Estimated by a model fitted to DFT

Q: What does estimated hybrid DFT (HSE06) give for an Ag–Mg defect pair (Ag_{Cd}–Mg_{Cd}) in cadmium(II) telluride?
A: The pair binding energy (> 0 is attractive) for neutral pair from neutral constituents is 0.05 eV.

Q: What does ML-predicted hybrid DFT (HSE06) give for interstitial Cl next to interstitial Li in 4H-SiC in P63mc?
A: The pair binding energy (> 0 is attractive) for neutral pair from neutral constituents is 2.67 eV.